Estimates, from a fitted model

Columns: ML-estimated C_44 [gigapascals]; ML-estimated shear modulus [GPa]
CsMn 3.6 4.83
CuMo6 90 103
Mo5GeB2 [I4/mcm] 160 139
CaSi3 50 48.3
Fe0.07Ni0.93 130 85
AgMnPd 67 43.9
KO4RbW 10 10.6
F6SnTi 12 19.8
Gd0.94Er0.06C0.94 [Fm-3m] 46 57
Zr0.97Hf0.03Br3.1 8 8.9
Ag0.95Au0.05 46 31.8
Zn0.98Mn0.02O2H2 12 16.5
Co0.99Nb0.01O 74 66
AuMoNi4 100 84
B2CFe2Lu 72 88
LaPd3Ru3Si8 80 81
Fe1.5Ni2.5 120 79
Ge3Re2O10 77 77
Ti0.7V0.3 40 31.7
ClMg 15 19.1